Estimates for ideal, clean interfaces

MgAu(100) deposited on Ag(111) / ML-r2SCAN+rVV10 / interface separation energy 2.1 J/m2
Hf5Ge3(10-10) deposited on bcc W(110) / ML-r2SCAN+rVV10 / interface separation energy 5.16 J/m2
Mo5Si3(110) deposited on WC(11-20) / ML-r2SCAN+rVV10 / interface separation energy 4.52 J/m2
TlInTe2(100) deposited on hexagonal CdSe(10-10) / ML-r2SCAN+rVV10 / interface separation energy 0.28 J/m2